Estimates for ideal, clean interfaces

Al(111) bonded to Nb2C(01−11) (anti-CdI2 structure) by estimated r²SCAN+rVV10 (remark: this method has passed no lab check, and failed one on pairs that react) -> separation work 3.1 J/m²
tetragonal V5Si3(100) grown on hexagonal LiO(10-12) by estimated r²SCAN+rVV10 (remark: this method failed a lab check: work of separation) -> ideal work of separation (W_sep) 6.4 J/m²
Pm-3m YZn(110) on P63/m Nb3Se4(10-10) by estimated r²SCAN+rVV10 -> ideal work of separation (W_sep) 2 J/m²
anti-ThCr2Si2-type La2BiO2(103) grown on cubic ScAs(100) by estimated r²SCAN+rVV10 -> ideal work of separation (W_sep) 1.1 J/m²